These calculated values have been blurred a little, so none is exact

Task: estimate the approximate HSE06 result for the (La(Zr) + Hᵢ) complex in zircon-type ZrSiO₄.
Answer: binding energy of the complex (positive = bound) for Fermi level in the middle of the gap 0.63 eV

Q: What does approximate HSE06 give for the (O(N) + v(Ga)) complex in GaN?
A: The acceptor ionization energy (0/1−) is 1.41 eV.

Q: What does approximate HSE06 give for the (F(O) + v(O)) complex in o-HfO₂ (Pca2₁)?
A: The (2+/1+) defect level above the top of the valence band is 3.65 eV.

Q: What does approximate HSE06 give for O on N's site next to a vacancy of Si in Si2N2O (Cmc21) (remark: O_N–v_Si can rearrange into a lower defect; v_Si can rearrange into a lower defect)?
A: The binding energy of the complex (positive = bound) for O(N)¹⁺ + v(Si)¹⁻ ⇌ (O(N)-v(Si))⁰ is 3.45 eV.

Task: estimate the approximate HSE06 result for the (F(O) + Mg(Zn)) complex in ZnO.
Answer: binding energy of the complex (positive = bound) for F(O)¹⁺ + Mg(Zn)⁰ ⇌ (F(O)-Mg(Zn))¹⁺ 0.04 eV

Q: What does approximate HSE06 give for P on Ge's site next to P on Si's site in zinc-blende SiGe (F-43m) (an ordered alloy) (remark: P_Ge–P_Si can rearrange into a lower defect; P_Si(+1) can rearrange into a lower defect)?
A: The binding energy of the complex (positive = bound) for neutral defects is 0.12 eV.

Task: estimate the approximate HSE06 result for the (P(Te) + v(Te)) complex in ZnTe (remark: P_Te–v_Te can rearrange into a lower defect; v_Te can rearrange into a lower defect).
Answer: binding energy of the complex (positive = bound) for Fermi level in the middle of the gap 0.76 eV

Q: What does approximate HSE06 give for the (P(Si) + Sb(Si)) complex in Si?
A: The (1+/0) defect level above the top of the valence band is 1.15 eV.

Task: estimate the approximate HSE06 result for migration of the Co interstitial in AlN (q = +1, unpaired electrons: 2).
Answer: migration barrier in the (0 0 1) plane 1.44 eV

Task: estimate the approximate HSE06 result for the (Al(Ge) + P(Ge)) complex in hexagonal GeO₂ (remark: the host may rearrange around Al_Ge–P_Ge(-2); Al_Ge–P_Ge(-2) may not be converged; at or just beyond a band edge in HSE06).
Answer: (0/2−) defect level below the bottom of the conduction band -0.63 eV

Q: What does approximate HSE06 give for Se on As's site next to Te on As's site in zinc-blende GaAs (F-43m)?
A: The binding energy of the complex (positive = bound) for neutral defects is -0.49 eV.

Q: What does approximate HSE06 give for Ga migration by the interstitial mechanism in Al2O3 (C2/m) (θ-phase, charge +1)?
A: The [0 1 0] migration barrier is 0.91 eV.

Q: What does approximate HSE06 give for the (Al(Si) + B(Si)) complex in HfSiO₄ (I4₁/amd) (remark: Al_Si–B_Si can rearrange into a lower defect)?
A: The binding energy of the complex (positive = bound) for Al(Si)¹⁻ + B(Si)¹⁻ ⇌ (Al(Si)-B(Si))²⁻ is -0.61 eV.

Q: What does approximate HSE06 give for the (Ga(Ti) + Hᵢ) complex in rutile TiO₂ (P4₂/mnm) (remark: sensitive to the host's soft mode)?
A: The binding energy of the complex (positive = bound) for neutral defects is 3.26 eV.

Q: What does approximate HSE06 give for the (Y(Zr) + v(O)) complex in monoclinic ZrO₂ (P2₁/c)?
A: The binding energy of the complex (positive = bound) for neutral defects is 3.84 eV.

Task: estimate the approximate HSE06 result for the (Ga(Si) + Hᵢ) complex in 4H-SiC.
Answer: binding energy of the complex (positive = bound) for Ga(Si)¹⁻ + Hᵢ¹⁺ ⇌ (Ga(Si)-Hᵢ)⁰ 1.11 eV